Estimated by a model fitted to DFT

cubic TaC (100)/tetragonal Ba₂ZnN₂ (001) junction by ML-predicted r2SCAN+rVV10 (remark: this method failed a lab check: work of separation) => work of separation 1.07 J m⁻²
hexagonal Y₅Ge₃ (0001)/rhombohedral Ca₂AsI (0001) junction by ML-predicted r2SCAN+rVV10 (remark: this method failed a lab check: work of separation) => work of separation 0.61 J m⁻²
hexagonal La (0001)/hexagonal Li₃As (101̄0) junction by ML-predicted r2SCAN+rVV10 (remark: this method failed a lab check: work of separation) => work of separation 0.92 J m⁻²
Pm-3m KNiF3(100) on P-1 HfZrO4(001) [baddeleyite (001)] by ML-predicted r2SCAN+rVV10 => work of separation 1.19 J m⁻²